Estimated by a model fitted to DFT

Calculations on a Cl–W defect pair (Cl_O–W_Ga) in monoclinic Ga₂O₃ with estimated hybrid DFT (HSE06) (remark: shallow levels aren't counted) yield a (+4/+3) CTL above the VBM of 1.45 eV.

Calculations on vacancy-mediated Br diffusion on the N sublattice in wurtzite GaN (singly negative) with ML-DFT (r2SCAN) yield a migration barrier of 4.31 eV.

With surrogate hybrid DFT (HSE06), we obtain for a Ga–Re defect pair (Ga_In–Re_In) in bixbyite In₂O₃ (Ia3̄, no. 206) (remark: shallow levels aren't counted) a (+2/+1) CTL above the VBM of 2.32 eV.

Calculations on Al migration by the interstitial mechanism in ZrO2 (P21/c) (monoclinic, charge +3) with surrogate DFT (r2SCAN) yield a migration barrier of 2.21 eV.

With ML-predicted DFT (r2SCAN), we obtain for Cd migration by the interstitial mechanism in Si (Fd-3m) (diamond-cubic, charge +2) a migration barrier of 0.67 eV.

With ML-hybrid DFT (HSE06), we obtain for a C–Si defect pair (C_B–Si_B) in zinc-blende BN (remark: shallow levels aren't counted) a (+2/0) CTL above the VBM of 4.04 eV.

Calculations on vacancy-mediated Fe diffusion on the Hf sublattice in polar orthorhombic HfO₂ (net charge -4) with ML-estimated DFT (r2SCAN) yield a migration barrier of 2.58 eV.

With estimated hybrid DFT (HSE06), we obtain for vacancy-mediated Be diffusion on the Ti sublattice in anatase TiO₂ (net charge -6) a migration barrier of 1.93 eV.

Calculations on a F–Nb defect pair (F_P–Nb_In) in zinc-blende InP (F4̄3m, no. 216) with estimated hybrid DFT (HSE06) (remark: shallow levels aren't counted) yield a (+1/0) CTL above the VBM of 0.99 eV.

With estimated hybrid DFT (HSE06), we obtain for a Be–Zr defect pair (Be_Al–Zr_Al) in alpha-Al₂O₃ (R3̄c, no. 167) an Eb for Be_Al′ + Zr_Al• ⇌ (Be_Al–Zr_Al)× (energy released on pairing) of 0.81 eV.

Calculations on F on O's site next to Ga on Ce's site in ceria (CeO2) (Fm-3m) with ML-estimated hybrid DFT (HSE06) (remark: shallow levels aren't counted) yield a (+1/0) CTL below the CBM of 2.87 eV.

With ML-predicted hybrid DFT (HSE06), we obtain for a Ca–F defect pair (Ca_Sc–F_O) in cubic Sc₂O₃ (remark: shallow levels aren't counted) a (−1/−2) CTL above the VBM of 5.67 eV.

Calculations on Ge migration by the interstitial mechanism in LiTaO3 (R3c) (rhombohedral, charge +2) with ML-predicted DFT (r2SCAN) yield a migration barrier of 1.72 eV.

Calculations on vacancy-mediated Ge diffusion on the Zn sublattice in wurtzite ZnO (net charge 0) with estimated DFT (r2SCAN) yield a migration barrier of 1.89 eV.

With ML-predicted hybrid DFT (HSE06), we obtain for C on Si's site next to Se on O's site in α-quartz SiO2 (P3221) an Eb for C_Si× + Se_O× ⇌ (C_Si–Se_O)× (energy released on pairing) of 1.14 eV.

Calculations on Si on Zn's site next to a vacancy of Zn in ZnTe (F-43m) with ML-hybrid DFT (HSE06) yield an Eb for Si_Zn× + v_Zn′′ ⇌ (Si_Zn–v_Zn)′′ (energy released on pairing) of 0.28 eV.

With ML-estimated DFT (r2SCAN), we obtain for vacancy-mediated Fe diffusion on the Mg sublattice in rock-salt MgO (doubly negative) a migration barrier of 1.91 eV.

With estimated hybrid DFT (HSE06), we obtain for a Mg–Cr defect pair (Mg_C–Crᵢ) in cubic C (Fd3̄m, no. 227) (remark: shallow levels aren't counted) a (+2/+1) CTL above the VBM of 0.76 eV.

With estimated DFT (r2SCAN), we obtain for diffusion of interstitial Br in zinc-blende GaP (singly positive) a migration barrier of 1.22 eV.

Calculations on vacancy-mediated Cd diffusion on the C sublattice in 4H-SiC (doubly positive) with estimated DFT (r2SCAN) yield a migration barrier of 4.38 eV.

With estimated hybrid DFT (HSE06), we obtain for B replacing Si adjacent to a vanadium interstitial defect in tetragonal HfSiO₄ (I4₁/amd, no. 141) an Eb for B_Si′ + vanadiumᵢ× ⇌ (B_Si–vanadiumᵢ)′ (energy released on pairing) of 0.57 eV.

With surrogate hybrid DFT (HSE06), we obtain for Zr migration by the interstitial mechanism in BeO (P63mc) (wurtzite, charge +2) a migration barrier of 2.1 eV.

Calculations on a Li–S defect pair (Li_Ga–S_As) in zinc-blende GaAs with ML-hybrid DFT (HSE06) yield an Eb for neutral defects (energy released on pairing) of 2.21 eV.

With surrogate hybrid DFT (HSE06), we obtain for Ca migration by the interstitial mechanism in Cu2O (Pn-3m) (cuprite, charge +2) a migration barrier of 0.3 eV.